# Approximate values from a learned model

According to ML-r2SCAN, CuLi7O16Si4Sr4 [P2] has a modulus of rigidity (G) of 50 GPa. At the ML-r2SCAN level, Fe0.56Co0.23B0.21 metallic glass (remark: a learned potential made the glass) shows a formation energy of 0.01 eV/atom. At the ML-r²SCAN+rVV10 with HSE06 band edges level, an aluminum-on-zinc substitution (Al_{Zn}) in AsBi3P2Sr6Zn3 [P21/m] (remark: further charges may be stable) shows a (+/0) charge transition level above the VBM of 0.72 eV. At the ML-r²SCAN+rVV10 level, Br7Cl13Fr2Rb6Re3 [I-42m] shows an E_form of -1.60 eV/atom. At the ML-r2SCAN level, TaZnAl2 [P4/mmm] shows a bulk elastic modulus of 143 GPa. According to ML-r2SCAN, CaNb2CuZn2 [Cmmm] has an electron-phonon resistivity at 300 K of 35.3 uOhm cm. According to ML-r²SCAN+rVV10 with HSE06 band edges, the hexagonal Zr2N2S(0001)/cubic KMgF3(100) interface has a hole barrier from the film into the substrate of 4.56 eV. At the ML model of a dielectric-dependent hybrid + spin-orbit coupling level, the junction between Bi0.5La0.5ScO3 and AgTaO3 on LaAl0.5Lu0.5O3(001) (remark: this method failed a lab check) shows an electron barrier from the first layer into the second layer of -0.75 eV. At the ML-r²SCAN+rVV10 level, amorphous Ni73Zr27 oxynitride with 12% N (remark: a learned potential made the glass) shows a density of 5.68 g/cc. At the ML-r²SCAN+rVV10 level, CeCu2Rb2Te4 [C2/m] shows an estimated bandgap of 0.16 eV. According to ML-r2SCAN, a-HfO2 with a Nb3Mn overlayer (remark: a learned potential made the glass) has an unrelaxed W_sep of 3.03 J/m^2. At the ML-HSE06 level, Ba3In3N5 [C2/c] shows an estimated bandgap of 1.75 eV.